compound, symmetry, system, functional, remark, result
Tl5InAl, Imma, -, ML-DFT-r2SCAN, -, imaginary part of the dielectric constant due to interband transitions at 0.5 eV 140
Ba1 S3 Sr2, "P-3m1, no. 164", -, ML-r2SCAN+rVV10, -, E_coh (SOC) 5.02 eV atom⁻¹
C13 Li1 W1, "P-6m2, no. 187", -, ML-DFT-r2SCAN, -, specific heat capacity at constant volume cV (T = 298 K) 0.521 J g⁻¹ K⁻¹
MgAl2C2, P-3m1, "V on Mg's site, in the growth that favours it most", ML-r2SCAN with HSE06 band edges, further charges may be stable, E_form at the VBM (q = 0) 1.34 eV